Estimated by a model fitted to DFT

crystal & theory & remark & result \\
\hline
lanthanum oxyfluoride (101) [P4/nmm]/ThCu$_2$P$_2$(0001) [P$\bar{3}$m1] stack & ML-estimated r²SCAN+rVV10 & - & separation work 1.08 J m-2 \\
ruthenium aluminide (100) [Pm$\bar{3}$m]/tungsten monoboride (001) [I4$_1$/amd] stack & ML-estimated r²SCAN+rVV10 & - & separation work 5.94 J m-2 \\
sodium bromide (100) [Fm$\bar{3}$m]/cuprous chromite (1$\bar{1}$02) [R$\bar{3}$m] stack & ML-estimated r²SCAN+rVV10 & - & separation work 0.43 J m-2 \\
scandium(0001) on top of pentatungsten trisilicide (101) (W5Si3 structure) & ML-estimated r²SCAN+rVV10 & this method has passed no lab check, and failed one on pairs that react & ideal work of separation (W$_{sep}$) 4.05 J m-2 \\
Cu$_{15}$Si$_4$(100) [I$\bar{4}$3d]/tin dioxide (100) [P4$_2$/mnm] stack & ML-estimated r²SCAN+rVV10 & this method failed a lab check: work of separation & separation work 1.44 J m-2 \\
platinum(111) on top of N-terminated ditantalum nitride (11$\bar{2}$1) (ε-Fe2N structure) & ML-estimated r²SCAN+rVV10 & this method has passed no lab check, and failed one on pairs that react & ideal work of separation (W$_{sep}$) 3.11 J m-2 \\
Im-3m Cr(100) on P-421m AgYTe2(100) & ML-estimated r²SCAN+rVV10 & this method failed a lab check: work of separation & separation work 1.27 J m-2 \\
NdMg$_2$(110) [Fd$\bar{3}$m]/titanium disilicide (010) [Fddd] stack & ML-estimated r²SCAN+rVV10 & - & separation work 2.39 J m-2 \\